Approximate values: calculated results with some random noise added.

For the ΔE vs. main interface site (Ga site, In0.5Ga0.5P atomic layer 4) for Sn substituting for Al, Ga or In at the In0.5Al0.5P/In0.5Ga0.5P(001) interface (incorporated dose: 1.55x10^14 at/cm2), the approximate hybrid DFT (HSE06) value is about 0.0 eV.
In the approximate DFT (r2SCAN) description of zinc substituted for gallium or indium at the interface between In0.25Ga0.75N and the GaN(0001) substrate (incorporated dose: 2.85x10^14 at/cm2), the energy difference ΔE (Ga site in the 2nd In0.25Ga0.75N atomic plane minus main interfacial site) is 0.05 eV.
When substitutional Al on Ge or Si sites at the Ge/Si(111) interface (incorporated dose: 1.95x10^14 at/cm2) is treated with approximate hybrid DFT (HSE06), the E(Ge site, interior of Ge) − E(main interface site) is about -0.12 eV.
For reference, the approximate DFT (r2SCAN) relative energy ΔE at the substitutional Ge site in the third atomic layer of Si0.75Ge0.25 (main interface site taken as zero) for S in place of Ge or Si at the interface of Si on Si0.75Ge0.25(001) (1.66×10¹⁴ per cm²) (remark: the alloy is an ordered stand-in) is 0.0 eV.
Based on approximate DFT (r2SCAN), the energy for As-site substitution in the GaAs interior with respect to the main interfacial site for antimony substituted for arsenic or phosphorus at the interface between In0.5Ga0.5P and the GaAs(001) substrate (incorporated dose: 1.56x10^14 at/cm2) is estimated at about -0.03 eV.
In the approximate hybrid DFT (HSE06) description of substitutional Al on Ge or Si sites at the Ge/Si(110) interface (incorporated dose: 1.59x10^14 at/cm2), the E(Si site, interior of Si) − E(main interface site) is 0.58 eV.
If you need the energy for As-site substitution in the In0.5Ga0.5As interior with respect to the main interfacial site for carbon substituted for arsenic or phosphorus at the interface between In0.5Ga0.5As and the InP(001) substrate (incorporated dose: 1.43x10^14 at/cm2), approximate DFT (r2SCAN) gives about -0.04 eV.
The approximate DFT (r2SCAN) prediction for the energy of the interstitial configuration at the interface, measured from the primary interface site of the GaAs/Ge(110) interface containing Cl interstitials (incorporated dose: 1.46x10^14 at/cm2) is about 0.0 eV.
System: Ga in place of Ge or Si at the interface of Ge on Si0.25Ge0.75(001) (1.59×10¹⁴ per cm²) (remark: the alloy is an ordered stand-in); functional: approximate DFT (r2SCAN); relative energy ΔE at the substitutional Ge site in the third atomic layer of Si0.25Ge0.75 (main interface site taken as zero): about 0.06 eV.
Turning to phosphorus replacing germanium or silicon at the interface of Si0.5Ge0.5 grown on (001)-oriented germanium (incorporated dose: 1.55x10^14 at/cm2) (remark: the alloy is an ordered stand-in), the approximate DFT (r2SCAN) total energy with the impurity replacing Ge in the first atomic layer of Si0.5Ge0.5 minus that with it at the main interface site amounts to about 0.0 eV.
Within approximate DFT (r2SCAN), the energy for As-site substitution in the GaAs interior with respect to the main interfacial site for oxygen occupying the arsenic site at the boundary between the Al0.25Ga0.75As layer and the underlying GaAs(001) (incorporated dose: 1.56x10^14 at/cm2) comes to 0.49 eV.
The energy difference ΔE (Si site in the 2nd Si0.5Ge0.5 atomic plane minus main interfacial site) for indium substituted for germanium or silicon at the interface of Si0.5Ge0.5 grown on Si(001) (incorporated dose: 1.69x10^14 at/cm2) (remark: the alloy is an ordered stand-in), according to approximate DFT (r2SCAN), is -0.06 eV.
Going by approximate hybrid DFT (HSE06), the energy difference ΔE (Ga site in the 2nd In0.5Ga0.5P atomic plane minus main interfacial site) for Sn substituting for Al, Ga or In at the In0.5Al0.5P/In0.5Ga0.5P(001) interface (incorporated dose: 1.55x10^14 at/cm2) should be about -0.02 eV.
The energy change on moving the dopant from the main interface site to the N site in the sixth atomic layer on the GaN side obtained with approximate DFT (r2SCAN) for phosphorus occupying the nitrogen site at the boundary between the AlN layer and the underlying GaN(0001) (incorporated dose: 2.85x10^14 at/cm2) is -0.03 eV.
Method: approximate DFT (r2SCAN); property: substitutional impurity energy in the third atomic plane of silicon, referenced to the principal interface site; structure: substitutional Pb on Ge or Si sites at the Ge/Si(110) interface (incorporated dose: 1.59x10^14 at/cm2); value: 0.03 eV.
If approximate hybrid DFT (HSE06) is used for zinc substituted for aluminum or gallium at the interface between AlAs and the GaAs(001) substrate (incorporated dose: 1.56x10^14 at/cm2), the resulting energy difference ΔE (Ga site in the 2nd GaAs atomic plane minus main interfacial site) is 0.00 eV.
Within the approximate hybrid DFT (HSE06) approximation, the energy for Ge-site substitution in the Si0.5Ge0.5 interior with respect to the main interfacial site for arsenic substituted for germanium or silicon at the interface of Si0.5Ge0.5 grown on Si(001) (incorporated dose: 1.69x10^14 at/cm2) (remark: the alloy is an ordered stand-in) takes the value 0.04 eV.
